{"formula": "tripod kagome Mg2Nd3O14Sb3", "xc": "ML-DFT (r2SCAN)", "effective mass of holes [m_e]": 2.5}